A fitted model's guesses (not calculations).

1. a-La0.5Al0.5O1.09N0.27/Ge heterojunction: ML-r2SCAN with hybrid band edges (remark: a learned potential made the glass; this method failed a lab check) conduction band offset (CBO, barrier for electrons) 2.35 eV
2. NaTaO3/BiScO3, coherently strained to (001)-oriented PbZr0.75Sn0.25O3: an ML model of a dielectric-dependent hybrid + spin-orbit coupling (remark: this method failed a lab check) VBM of NaTaO3 relative to BiScO3 -0.51 eV
3. Na3NbSe4 [I-43m]: ML-DFT-r2SCAN bulk modulus K 27.4 GPa
4. CsPd4C2 [Cmmm], (1 0 0) face: ML-RPBE E_ads(N) from RPBE 1.14 eV
5. CsRbTaF6 [I4/mmm]: ML-DFT-r2SCAN mh 23.1 m₀
6. SrP3 [C2/m], S atom occupying a P lattice site, under the most favorable growth conditions for the defect: ML-r2SCAN with HSE06 band edges (remark: further charges may be stable) formation energy with the Fermi level at midgap 1.85 eV
7. In0.6875Ga0.3125As/In0.4375Ga0.5625As0.75Sb0.25, coherently strained to (001)-oriented InAs: ML-HSE06 + spin-orbit coupling (remark: this method failed a lab check) CBM of In0.4375Ga0.5625As0.75Sb0.25 relative to In0.6875Ga0.3125As 0.16 eV
8. LaS on CdTe(001): ML-DFT-r2SCAN interfacial energy γ -0.11 J/m^2
9. Sm (0001) (P63/mmc)/BeO (11-20) (P63mc) interface: ML-r2SCAN+rVV10 (remark: this method failed a lab check) ideal work of separation 1.09 J/m^2
10. fcc zinc, single palladium impurity atom: ML-DFT-r2SCAN ΔH_sol (elemental solute reference) -0.98 eV
11. Au2SnSb [Pmma]: ML-DFT-r2SCAN ΔEf -0.05 eV atom⁻¹
12. a-SiO2/a-HfO2 interface with Sc–In oxide interlayer (cation ratio 75:25): ML-DFT-r2SCAN (remark: a learned potential made the glass; this method failed a lab check; the HfO2 is largely crystalline) gate threshold voltage shift -0.115 V
13. Co71P13Te11B5 glass: ML-DFT-r2SCAN (remark: a learned potential made the glass) mass density 8.01 g/cm3
14. RaMnIrO6 [P312], at 300 K: ML-r2SCAN+U isotopically pure lattice thermal conductivity 5.7 W/(m·K)
15. CaV2ICl7 [P21/c]: ML-DFT-HSE06 estimated band-gap energy 2.45 eV
16. Nb2CuSi2 [C2/m], (1 3 0) face: ML-DFT-r2SCAN surface energy σ 2.06 J/m^2